Properties predicted by machine learning (not calculations).

compound; space group; case; method; remark; transition level above valence band (0/-1) [eV]
CaH₂P₂O₇; No. 15; Li on the Ca site (Li(Ca)); ML-DD-RSH-CAM; further charges may be stable; 3.46
Cu₂MgSiSe₂S₂; No. 42; C on the Se site (C(Se)); ML-DD-RSH-CAM; further charges may be stable; 1.43
LiInGeSe₄; No. 82; Ti on the In site (Ti(In)); ML-HSE06; further charges may be stable; 2.30
Ge₅Te₄Se; No. 44; Te vacancy (V(Te)); ML-r2SCAN+rVV10 with HSE06 band edges; further charges may be stable; 0.00
CsGdBeTe₃; No. 1; Cs vacancy (V(Cs)); ML-HSE06; further charges may be stable; 0.08
AuAlSeS; No. 160; Se vacancy (V(Se)); ML-HSE06; further charges may be stable; 1.59
FePO₄; No. 33; F on the O site (F(O)); ML-DD-RSH-CAM; further charges may be stable; 5.72
Cu₂InAlTe₄; No. 82; Mg on the Al site (Mg(Al)); ML-r2SCAN+rVV10 with HSE06 band edges; further charges may be stable; 0.03
SeSb2; P321; Mn on Sb's site; ML-DD-RSH-CAM; further charges may be stable; 0.09
Cu3NbS4; P-43m; Cu on Nb's site; ML-r2SCAN with HSE06 band edges; further charges may be stable; 1.17
Au3SnP7; P21/m; C on P's site; ML-HSE06; further charges may be stable; 0.03
BaTaF₇; No. 205; Zn on the Ta site (Zn(Ta)); ML-DD-RSH-CAM; further charges may be stable; 4.46